Compound & Space group & Functional & Im ε$_{inter}$ at ħω = 2 eV \\
\hline
Fe$_{5}$Mo$_{7}$ & C2/m & ML-r²SCAN & 31 \\